Output of a DFT surrogate for known or invented materials (not simulated directly).

Calculations on C11H12V2O2 (P-1) with ML-r²SCAN+rVV10 shifted to the HSE06 gap yield a refractive index at long wavelengths of 1.93.

With ML-r²SCAN+rVV10 shifted to the HSE06 gap, we obtain for Ga2Rb3S17Si4Y3 (P2_1) a refractive index at long wavelengths of 2.17.

With ML-r²SCAN+rVV10 shifted to the HSE06 gap, we obtain for CsSiTe3 (Cc) a refractive index at long wavelengths of 2.69.

Calculations on AlBr6Na3 (P2_1/c) with ML-r²SCAN+rVV10 shifted to the HSE06 gap yield a refractive index at long wavelengths of 1.79.